Formula  Method  Remark  Schottky barrier height for electrons [eV]
monolayer SnS2 on Pb(100)  ML-r²SCAN+rVV10 with HSE06 band edges  this method failed a lab check  0.2
monolayer PtSe2 on TiSe2  ML-r²SCAN+rVV10 with HSE06 band edges  this method failed a lab check  1.2
monolayer SnSe on TiN(100)  ML-r²SCAN+rVV10 with HSE06 band edges  this method failed a lab check  0.1
Ta2Se/1L PdSe2 contact  ML-r²SCAN+rVV10 with HSE06 band edges  this method failed a lab check  0.6
Ir(110)/1L MoSi2N4 contact  ML-r²SCAN+rVV10 with HSE06 band edges  this method failed a lab check  0.3
monolayer SnSe on graphite  ML-r²SCAN+rVV10 with HSE06 band edges  this method failed a lab check  1.3
NbSe2/1L WSe2 contact  ML-r²SCAN+rVV10 with HSE06 band edges  this method failed a lab check  1.8
TaN(110)/1L ZrS3 contact  ML-r²SCAN+rVV10 with HSE06 band edges  this method failed a lab check  -0.1